Estimated by a model fitted to DFT

We ran surrogate HSE06 on Sc on Hf's site next to Si on Hf's site in m-HfO2 (remark: shallow levels aren't counted) and found that its -1/-2 ionization level above the VBM is 4.89 eV.
When interstitial Bi diffusion in SrTiO3 [I4/mcm] (tetragonal, charge +5) is calculated with estimated r2SCAN, the migration barrier is 2.48 eV.
When a pair made of a Sb-for-Si substitution and the vanadium interstitial in alpha-quartz SiO2 is calculated with ML-predicted hybrid DFT (HSE06), the E_bind (> 0 is attractive) for Sb_{Si}^{×} + vanadium_{i}^{•} ⇌ (Sb_{Si}-vanadium_{i})^{•} is 2.16 eV.
When the Ta_Cd-H_i pair in zinc-blende CdTe [F-43m] is calculated with ML-estimated HSE06, the pair binding energy (Ta_Cd(+1) + H_i(+1) → Ta_Cd–H_i(+2)) is -0.17 eV.